Estimated by a model fitted to DFT

Q: What does ML-r²SCAN+rVV10 give for rock-salt PaN(111) deposited on 6H SiC(0001)B (remark: this method failed a lab check: work of separation)?
A: The work of separation is 4.69 J/m².

Task: estimate the ML-r²SCAN+rVV10 result for cubic HfN(100) deposited on trigonal Sm$_2$O$_2$Se(01-11) (remark: this method failed a lab check: work of separation).
Answer: work of separation 1.7 J/m²

Q: What does ML-r²SCAN+rVV10 give for the Pt(001)/OsO$_2$(110) (rutile type) interface (remark: this method has passed no lab check, and failed one on pairs that react)?
A: The work of separation is 2.08 J/m².

Q: What does ML-r²SCAN+rVV10 give for tetragonal TaAs(001) deposited on C40 TaGe$_2$(10-10)?
A: The work of separation is 4.3 J/m².

Task: estimate the ML-r²SCAN+rVV10 result for Fm-3m Au(111) on F-43m CuI(111)B (remark: this method failed a lab check: work of separation).
Answer: work of separation 0.63 J/m²

Task: estimate the ML-r²SCAN+rVV10 result for hexagonal Ta$_2$AlC(0001) deposited on B2 PrMg(110).
Answer: work of separation 2.98 J/m²

Task: estimate the ML-r²SCAN+rVV10 result for fcc Pt(111) deposited on tetragonal Nb$_5$Si$_3$(110).
Answer: work of separation 5.35 J/m²

Task: estimate the ML-r²SCAN+rVV10 result for cubic LaPt$_2$(100) deposited on cubic ScSb(100).
Answer: work of separation 1.79 J/m²

Task: estimate the ML-r²SCAN+rVV10 result for orthorhombic CaTi$_2$O$_4$(010) deposited on fcc Cu(100).
Answer: work of separation 2.02 J/m²

Task: estimate the ML-r²SCAN+rVV10 result for cubic ScB$_{12}$(110) deposited on bcc Cs(110).
Answer: work of separation 1.21 J/m²

Q: What does ML-r²SCAN+rVV10 give for orthorhombic Ni$_3$B(001) deposited on orthorhombic Nb$_2$B$_3$(010)?
A: The work of separation is 5.12 J/m².

Task: estimate the ML-r²SCAN+rVV10 result for tetragonal RbN$_3$(001) deposited on tetragonal ThOS(001).
Answer: work of separation 0.58 J/m²

Task: estimate the ML-r²SCAN+rVV10 result for Pnma CaZrO3(010) on F-43m ZnS(110).
Answer: work of separation 1.06 J/m²

Q: What does ML-r²SCAN+rVV10 give for Fd-3m YIr2(111) on P42/mnm GeO2(100) (remark: this method failed a lab check: work of separation)?
A: The work of separation is 2.3 J/m².

Q: What does ML-r²SCAN+rVV10 give for the In(101)/CoSi(110) (FeSi type) interface (remark: this method has passed no lab check, and failed one on pairs that react)?
A: The work of separation is 1.6 J/m².

Q: What does ML-r²SCAN+rVV10 give for B2 ErMg(111) deposited on rhombohedral Bi(0001)?
A: The work of separation is 2.14 J/m².